NbCu3Bi4 (P-43m) by ML-r²SCAN → shear modulus 22 GPa
La15In5Fe3Co2 (P63/mmc) by ML-r²SCAN → shear modulus 18 GPa
Cs4Ni2Te5S (C2) by ML-r2SCAN+rVV10 → shear modulus 8 GPa
La2HfN2Te2 (P21) by ML-r²SCAN → shear modulus 34 GPa
Ca2CuSn6 (Amm2) by ML-r²SCAN → shear modulus 29 GPa
Sc7HAuN4 (Pm) by ML-r²SCAN → shear modulus 79 GPa
CrNbS5 (P21/m) by ML-r2SCAN+rVV10 → shear modulus 30 GPa
CsRbGa2S4 (C2/c) by ML-r²SCAN → shear modulus 11 GPa
Mg8Ga3Sn3 (P-1) by ML-r²SCAN → shear modulus 15 GPa
Na7Ag7Te6S2 (R3m) by ML-r2SCAN+rVV10 → shear modulus 12 GPa
Rb3Pt2 (C2/c) by ML-r2SCAN+rVV10 → shear modulus 9 GPa
Er(IO3)3 (P21/c) by ML-r²SCAN → shear modulus 25 GPa